Estimates, from a fitted model

Columns: ML-estimated Debye temperature Θ_D [K]; ML-estimated bulk modulus [GPa]
Mo4Ga20.32S0.68 273 86
W5Si0.6Al0.4B2 419 322
Cr2FeN 567 213
LuPdC2 377 160
Co2GeTa 330 217
CsGdS5 204 25.4
LuBCr3 442 150
CaGe2Pt2 195 120
BeCrP3 613 122
KCl0.02F0.98 329 31.4
Ba2DyIrO6 (P21/c) 390 152
Ti6Rh7Ga16 335 148
Nb2Os 387 262
TbPd0.25Cd0.75 203 64
Mn6Al6Sb (P6/mmm) 473 102
Ti12Ni4Ru3 412 169
C9O9Os3S2 218 17.6
CuIr2Te3.77S0.23 159 83
Au2Ag2I 128 67
Ba2MnCu2Sb2Te2 202 43.0
Lu0.05Fe0.95Se0.963 206 33.5
DyCu4Hg 260 111
TeGeRh 350 122
Ba2Mg17 327 31.2